## LaMg₂NbN₄ (Pmn2₁), (120) facet, from the bulk band edges
ML-HSE06 results
ionisation energy: 3.90 eV

## Sr3Ta2O7 (I4/mmm)
ML-r2SCAN results
shear modulus G: 78 GPa

## AlIrCl6 (C2)
ML-r²SCAN+rVV10 results
average electron effective mass: 3.7 m_e

## InₓAl₁₋ₓAs (x = 0.25)/InₓAl₁₋ₓP (x = 0.625) interface, (001) orientation, at the in-plane lattice constant of GaAs
ML-HSE06 with spin–orbit coupling results
remark: this method failed a lab check
valence band step from In₀.₆₂₅Al₀.₃₇₅P to In₀.₂₅Al₀.₇₅As: 0.33 eV